Rough figures, taken from calculations and perturbed at random

CuAu-I ordered InGaAs2, Ga vacancy, an ordered alloy; approximate HSE06 (remark: v_Ga can rearrange into a lower defect); thermodynamic -2/-3 level above the valence band 0.52 eV
monoclinic HfO2, nearest-neighbor pair of In at a Hf site and Ca substituting for Hf; approximate HSE06 (remark: the host may rearrange around Ca_Hf–In_Hf(0); the host may rearrange around Ca_Hf(0)); binding energy, neutral complex from neutral partners 0.68 eV
wurtzite GaN (P63mc), Al_Ga-C_Ga complex; approximate HSE06; charge-conserving binding energy for Al_Ga(0) + C_Ga(+1) → Al_Ga–C_Ga(+1) 0.22 eV
monoclinic ZrO2, Ta replacing a Zr atom next to an extra, interstitial H atom; approximate HSE06; binding energy of the 0 complex 0.27 eV
α-Al2O3 (R-3c), substitutional germanium on the aluminum sublattice paired with germanium in place of one aluminum atom; approximate HSE06; binding energy associated with Ge_Al(-1) + Ge_Al(-1) → Ge_Al–Ge_Al(-2) -0.25 eV
bixbyite In2O3, molybdenum atom occupying an indium site paired with silicon replacing an indium atom; approximate HSE06; transition level above valence band (+4/+3) 1.29 eV
Y2O3 (Ia-3), Pt(i)(0), bixbyite; approximate HSE06; diffusion barrier (in all three dimensions) 2.04 eV
wurtzite ZnO, nearest-neighbour configuration of the Ag_Zn substitutional defect and Sn at a site normally held by Zn; approximate HSE06; binding energy associated with Ag_Zn(-1) + Sn_Zn(+2) → Ag_Zn–Sn_Zn(+1) 1.16 eV
α-quartz SiO2 (P3221), C on Si's site next to C on Si's site; approximate HSE06 (remark: C_Si–C_Si(0) may not be converged); binding energy in the neutral charge state -0.28 eV
cubic diamond (C), Be_C-S_C complex; approximate HSE06; neutral binding energy 9.14 eV
quartz-type GeO2, fluorine at an oxygen site next to yttrium on the germanium site; approximate HSE06 (remark: Y_Ge can rearrange into a lower defect); neutral-state association energy 5.56 eV
ZB InP, Cd on In's site next to Mg on In's site; approximate HSE06 (remark: the host may rearrange around Cd_In–Mg_In(0)); ε(0/-1) − E_V 0.36 eV
bulk hexagonal BN, complex of Be on the B sublattice and Be occupying one B site at nearest-neighbour separation; approximate HSE06; binding energy (positive if they attract) (Be_B(0) + Be_B(0) → Be_B–Be_B(0)) 0.76 eV
TaN, vacancy-assisted Ni on Ta sites (with V_Ta), WC-type; approximate r2SCAN; energy barrier for diffusion (excluding formation) (within the (0 0 1) plane) 3.04 eV
silicon, interstitial F beside a S atom occupying a Si site; approximate HSE06; thermodynamic charge transition level (+1/0) from the valence band 0.74 eV
germanium, interstitial Ar in charge state 0; approximate r2SCAN; migration barrier (in all three dimensions) 1.53 eV
zinc-blende SiGe (F-43m), complex of a Ge vacancy and a H_i interstitial, an ordered alloy; approximate HSE06 (remark: v_Ge–H_i(0) can rearrange into a lower defect; v_Ge(-1) can rearrange into a lower defect); energy released by the reaction v_Ge(-1) + H_i(+1) → v_Ge–H_i(0) 2.85 eV
HfZrO4 (Pc), complex of C in place of one O atom and W substituting for Hf, an ordered alloy; approximate HSE06 (remark: some electrons of C_O–W_Hf(-4) may be the host's own; some electrons of C_O–W_Hf(-5) may be the host's own); -4/-5 thermodynamic level below the CBM 0.69 eV
fluorite CaF2, +2 state of mobile interstitial W; approximate HSE06 (remark: 4 of the search's elastic bands or relaxations gave no result, which could hide a lower path; r2SCAN's barrier changed by -0.58 eV from the smaller supercell to the larger, so it may not be converged in the cell's size; The program warned of excitonic_instability at the lowest form or on the highest hop, so an electronic state may not be the lowest; At the highest saddle the closed shell isn't the lowest electronic state); migration barrier (in all three dimensions) 3.58 eV
ZnTe, diffusing Pt interstitials with charge 0, zinc-blende; approximate r2SCAN; migration barrier (in all three dimensions) 0.08 eV
4H-SiC (P63mc), substitutional Ge on the Si site directly beside F at a site normally held by C; approximate HSE06; transition level above valence band (0/-1) 2.99 eV
rutile TiO2, Ru_int(+2); approximate r2SCAN (remark: The test that the top is a first-order saddle didn't settle); migration barrier (along [0 0 1]) 3.3 eV
MgO (Fm-3m), boron on the magnesium site paired with a sodium atom occupying a magnesium site; approximate HSE06; ε(-1/-2) referenced to the valence band edge 6.37 eV
rutile SnO2 (P42/mnm), complex of F replacing an O atom and a H interstitial; approximate HSE06; charge-neutral pair binding energy -0.33 eV